These notes report only estimates from a machine-learned model of what the named methods would give, not calculations or measurements. Some random noise has been added.

For the binding energy (positive if they attract) (between neutral defects) for the Sr_Ga-N_i complex in zinc-blende GaP (F-43m), the ML-estimated hybrid DFT (HSE06) value is 1.31 eV.
This section concerns the Zrᵢ-H_N complex in beta-trisilicon tetranitride, whose binding energy Eb (> 0 is attractive) for neutral pair from neutral constituents in ML-estimated hybrid DFT (HSE06) is 2.6 eV.
Density functional theory with ML-estimated hybrid DFT (HSE06) puts the binding energy (positive if they attract) (between neutral defects) for a bromine–chromium defect pair (Br_F–Cr_i) in fluorite CaF2 at -0.23 eV.
Note on the Ni-vacancy pair (NiGa–VGa) in GaAs: Eb (neutral defects, positive means attraction) with ML-estimated hybrid DFT (HSE06) is 0.1 eV.
The E_bind (neutral defects, energy cost of separating the pair) that ML-estimated hybrid DFT (HSE06) assigns to the H(S)-P(Zn) complex in zinc-blende ZnS (F-43m, cubic) is about 3.6 eV.
System: Au on Ga's site next to interstitial Pd in β-Ga2O3 (C2/m); functional: ML-estimated hybrid DFT (HSE06); Eb (neutral pair from neutral constituents, energy cost of separating the pair): 3.48 eV.
According to ML-estimated hybrid DFT (HSE06), the binding energy (neutral defects, positive if bound) for F_i–Pd_i in beta-Ga2O3 equals 3.33 eV.
In the ML-estimated hybrid DFT (HSE06) description of interstitial Ru next to interstitial Ti in bixbyite In2O3 (Ia-3), the E_bind for neutral pair from neutral constituents (energy released on pairing) is 0.7 eV.
As for a defect pair of a tellurium-on-arsenic substitution and a strontium-on-gallium substitution (Te_As–Sr_Ga) in CuAu-type In0.5Ga0.5As (ordered arrangement of the alloy atoms), the complex binding energy (neutral pair from neutral constituents, energy released on pairing) with ML-estimated hybrid DFT (HSE06) comes out at about 1.5 eV.
The ML-estimated hybrid DFT (HSE06) number for the binding energy Eb (isolated defects minus complex) for neutral defects of the Se_F–Cl_i complex in fluorite calcium fluoride is about 2.2 eV.
Result for Zn on C's site next to interstitial Pt in C (Fd-3m), ML-estimated hybrid DFT (HSE06) level, binding energy of the complex (energy cost of separating the pair) for neutral pair from neutral constituents: about 6.7 eV.
Entry for a vacancy–manganese defect pair (V_Sc–Mn_Sc) in cubic Sc₂O₃: ML-estimated hybrid DFT (HSE06) pair binding energy for neutral defects (isolated defects minus complex) = about 2.03 eV.
As for a H–Pd defect pair (H_O–Pdᵢ) in monoclinic HfZrO₄ (Pc, #7, ordered alloy), the binding energy Eb (energy cost of separating the pair) for neutral pair from neutral constituents with ML-estimated hybrid DFT (HSE06) comes out at 4.1 eV.
Our ML-estimated hybrid DFT (HSE06) estimate of the binding energy (positive if they attract) (between neutral defects) for the vacancy–Sc complex (VC–ScSi) in 4H-carborundum is 4.2 eV.
